# Properties predicted by machine learning

HfIr3/BP(110) metal-semiconductor junction by ML-r²SCAN → γ_int 1.5 J m⁻²